ML estimates for possibly hypothetical materials

Calculations on PaH2BrCl in C2, #5 with ML-HSE06 hybrid DFT yield an estimated VBM–CBM gap of 1.75 eV. With ML-GGA-PBEsol, we obtain for NbMoN in I41md, #109 a rigidity modulus of 141 GPa.